Formula  Space group  Functional  Predicted energy gap [eV]
MnLiTlSe2  I-4m2, No. 119  ML-DFT-HSE06  2.29
MnFe2Cl8  P212121  ML-DFT-HSE06  3.07
GaBiGe10O24  Cmm2, No. 35  ML-DFT-HSE06  2.02
SnSb2Te  R3m, No. 160  ML-DFT-HSE06  0.00
Hf8PtSi7O32  C2, No. 5  ML-PBE0  4.26
Sn2CdV4K4O15  P1, No. 1  ML-GW (G0W0 from r2SCAN)  4.39
Cu2H16C19I2N6  P-1, No. 2  ML-DFT-HSE06  2.45
Pt3Al2O9  C2/m  ML-DFT-HSE06  3.25